amorphous Si61Lu39 oxide was studied in ML-r2SCAN+rVV10 (remark: a learned potential made the glass), where its Young's modulus equals 83 GPa.

glassy Al–Hf–Y–O–N (30.8 at.% Al, 8.3 at.% Hf, 4.3 at.% Y, 31.1 at.% O and 25.5 at.% N) was studied in ML-r2SCAN+rVV10 (remark: a learned potential made the glass), where its Young's modulus equals 167 GPa.

glassy Si–Zr–Y–O (27.2 at.% Si, 4.7 at.% Zr, 1.7 at.% Y and 66.4 at.% O) was studied in ML-r2SCAN+rVV10 (remark: a learned potential made the glass), where its Young's modulus equals 67 GPa.

melt-quenched amorphous CoFeBP (atomic ratio Co:Fe:B:P = 67:12:10:11) was studied in ML-r2SCAN (remark: a learned potential made the glass; the modulus is about 15% above a fully relaxed glass's), where its Young's modulus equals 164 GPa.

amorphous Fe63B21Ni12Si4 was studied in ML-r2SCAN (remark: a learned potential made the glass; the modulus is about 15% above a fully relaxed glass's), where its Young's modulus equals 174 GPa.

Within ML-r2SCAN+rVV10, amorphous In60Zn32Hf8 oxide (remark: a learned potential made the glass) is found to have a Young's modulus of 107 GPa.

amorphous Ge51Se31S18 was studied in ML-r2SCAN+rVV10 (remark: a learned potential made the glass), where its Young's modulus equals 33.2 GPa.

Within ML-r2SCAN+rVV10, glassy La–Al–O–N (31.4 at.% La, 15.4 at.% Al, 19.1 at.% O and 34 at.% N) (remark: a learned potential made the glass) is found to have a Young's modulus of 85 GPa.

Within ML-r2SCAN+rVV10, glassy LaBiSe (atomic ratio La:Bi:Se = 72:10:18) (remark: a learned potential made the glass) is found to have a Young's modulus of 37.5 GPa.

melt-quenched amorphous ZrTaSi (atomic ratio Zr:Ta:Si = 56:32:12) was studied in ML-r2SCAN (remark: a learned potential made the glass; the modulus is about 15% above a fully relaxed glass's), where its Young's modulus equals 99 GPa.

Within ML-r2SCAN+rVV10, glassy Zr–Sc–Sr–O (16.8 at.% Zr, 17.2 at.% Sc, 3.4 at.% Sr and 62.7 at.% O) (remark: a learned potential made the glass) is found to have a Young's modulus of 128 GPa.

Within ML-r2SCAN, melt-quenched amorphous FeCrZnSi (atomic ratio Fe:Cr:Zn:Si = 52:21:17:10) (remark: a learned potential made the glass; the modulus is about 15% above a fully relaxed glass's) is found to have a Young's modulus of 125 GPa.